These calculated values have been blurred a little, so none is exact.

The approximate r²SCAN+rVV10 with HSE06 band edges result for the conduction offset (film less substrate) of the AlP(110)/Ge(110) interface is -0.40 eV.
[approximate r²SCAN] The lowest energy found relative to the nearest pair (charge 0, 3.08 Å apart) for the (S_N–Ca_Al) defect complex in w-aluminum nitride is -0.67 eV.
For reference, the approximate r²SCAN binding energy (positive if they attract) (H_i(0) + H_i(0) → H_i–H_i(0)) for the (H_i–H_i) defect complex in zinc-blende boron arsenide is 1.88 eV.
Approximate r²SCAN puts the top of the highest hop in which the guest moves for diffusion of nickel-site palladium via nickel vacancies in fcc nickel at 1.1 eV.
Approximate HSE06 puts the binding energy (positive if they attract) (between neutral defects) for the (N_O–Mg_Si) defect complex in quartz (silica) (P3_221) (remark: Mg_Si–N_O can rearrange into a lower defect; the host may rearrange around Mg_Si(0)) at 3.37 eV.
The approximate HSE06 number for the transition level above valence band (-2/-3) of the (V_O–F_O) defect complex in tetragonal hafnium silicate (HfSiO4) (I4_1/amd) is about 6.59 eV.
The approximate HSE06 data give the migration barrier (within the (0 0 1) plane) for titanium hopping between interstitial positions in bulk 2H-tungsten diselenide (q=+1, unpaired electrons: 3) as 1.23 eV.
What does approximate r²SCAN give for the binding energy (positive if they attract) (Cu_Ga(0) + Zn_Ga(-1) → Cu_Ga–Zn_Ga(-1)) of the (Zn_Ga–Cu_Ga) defect complex in ZB gallium arsenide? about -0.3 eV.
For interstitial copper at the interface of Si0.75Ge0.25 grown on (110)-oriented silicon (1.19×10¹⁴ per cm²) (remark: the alloy is an ordered stand-in), the partition energy (inside Si0.75Ge0.25 less inside Si) expected from approximate HSE06 is about 0.0 eV.
Evaluating the shift of the electron barrier for a-Ti0.50Si0.50/Si (contact sample 26, dopant: B_Si, plane 5, site 1, NN: 4 Si) with approximate r²SCAN (VASP, relaxed, k points: 4) gives 0.9 eV.
Going by approximate r²SCAN+rVV10 with HSE06 band edges, the hole barrier from the lower sheet into the upper for the 2D heterostructure HfSe3/In2Se3-oct (remark: unreliable, as it has next to no gap; this method failed a lab check: barrier for holes) should be about -1.2 eV.
Q: What is the approximate r²SCAN transition level above valence band (+1/0) for the (V_In–P_In) defect complex in zinc-blende indium phosphide (F-43m) (remark: P_In–v_In(+1) can rearrange into a lower defect; P_In–v_In can rearrange into a lower defect)? A: about -0.17 eV.
Approximate HSE06 binding energy (positive if they attract) (between neutral defects) for the (Ti_Al–Ge_Al) defect complex in 2H-aluminum nitride: about 0.78 eV.
Approximate r²SCAN puts the transition level above valence band (+2/+1) for a vacancy of Y next to interstitial H in cubic Y2O3 (Ia-3) (remark: the host may rearrange around v_Y–H_i(+2); the host may rearrange around v_Y–H_i(+1)) at about 0.1 eV.
